Surrogate-model predictions

P63/mcm Sc5Si3(10-10) on Pm-3n V3Sb(110) | ML-estimated r2SCAN+rVV10 | work of separation: 4.16 J/m²
cadmium(10-10) grown on Hf2Ge(211) | ML-estimated r2SCAN+rVV10 | work of separation: 2.16 J/m²